Neural-network predictions (not first-principles results):

ML-r²SCAN with HSE06's shift run on amorphous Sb32As29Te39 (remark: a learned potential made the glass; this method failed a lab check) finished: predicted Tauc gap = 0.5 eV
ML-r2SCAN run on amorphous BiGeSe (atomic ratio Bi:Ge:Se = 27:29:44) (remark: a learned potential made the glass) finished: DC dielectric constant = 25
ML-r²SCAN with HSE06 band edges run on ZnS in P3m1, O on S's site (remark: further charges may be stable) finished: (+1/0) thermodynamic transition level above the valence band edge = 0.0 eV
ML-r²SCAN with HSE06 band edges run on Ba2Mg(BO3)2 in R-3m, H on O's site, in the growth that favours it most (remark: further charges may be stable) finished: formation energy with the Fermi level at midgap = 1.9 eV